Rough figures, taken from calculations and perturbed at random.

Our approximate hybrid DFT (HSE06) estimate of the metastable transition level above valence band (+1/0) for a substitutional Y impurity at the Ge site paired with a substitutional Al impurity at the Ge site in α-quartz germanium oxide (P3₁21, No. 152) (remark: Al_Ge–Y_Ge can rearrange into a lower defect) is -0.74 eV.
For a system consisting of a substitutional F impurity at the N site paired with a substitutional F impurity at the N site in wurtzite gallium(III) nitride (P6₃mc, No. 186), the approximate DFT (r2SCAN) metastable transition level above valence band (+3/+2) is about 0.7 eV.
Evaluating the metastable transition level above valence band (-3/-4) for a substitutional Ge impurity at the La site paired with a substitutional F impurity at the O site in hexagonal lanthanum(III) oxide with approximate DFT (r2SCAN) gives 3.44 eV.
As for a native O interstitial paired with a substitutional Ti impurity at the Hf site in o-hafnium dioxide (Pca2₁, No. 29), the metastable transition level above valence band (0/-1) with approximate hybrid DFT (HSE06) comes out at about 3.15 eV.
This section concerns a substitutional Si impurity at the Hf site paired with a substitutional Al impurity at the Hf site in HZO (Pc, No. 7, ordered alloy structure), whose metastable transition level above valence band (-1/-2) in approximate hybrid DFT (HSE06) is 6.2 eV.
The approximate DFT (r2SCAN) number for the metastable transition level above valence band (+8/+7) of an O-site vacancy paired with a substitutional C impurity at the O site in HZO (Pc, No. 7, ordered alloy structure) (remark: the host may rearrange around C_O–v_O(+8); C_O–v_O(+8) may not be converged) is about 2.79 eV.
What does approximate DFT (r2SCAN) give for the metastable transition level above valence band (-3/-4) of Si on Hf's site next to Ta on Hf's site in HfZrO4 (Pc, an ordered alloy) (remark: some electrons of Si_Hf–Ta_Hf(-4) may be the host's own; Si_Hf–Ta_Hf(-4) may not be converged)? 4.71 eV.
